Estimates for ideal, clean interfaces

compound; method; remark; W_sep [J/m2]
TiAl (101)–B-terminated aluminium diboride-structured HfB2 (0001) interface; ML-estimated r2SCAN+rVV10; this method has passed no lab check, and failed one on pairs that react; 5.3
monoclinic Nb6C5 (110) on an orthorhombic ScSi (001) substrate; ML-estimated r2SCAN+rVV10; -; 2.6